Machine-learning estimates for materials that may not exist (not simulated directly)

| crystal | symmetry | functional | remark | result |
|---|---|---|---|---|
| In0.3125Al0.6875P/Al0.625Ga0.375As0.6875P0.3125 interface, strained to GaAs (001) | - | ML-HSE06+SOC | this method failed a lab check | valence band discontinuity ΔEv (positive if higher in In0.3125Al0.6875P) -0.37 eV |
| Cr1 O6 Pt2 Ti1 | P-1, No. 2 | ML-r²SCAN+U | - | heat of formation -1.79 eV atom⁻¹ |
| a-Se0.64S0.16Ge0.13As0.07 | - | ML-r²SCAN+rVV10 | a learned potential made the glass | density ρ 3.88 g/cm3 |
| Lu7V8BiTeS | P1 | ML-DFT-r2SCAN | - | shear elastic modulus 40.0 GPa |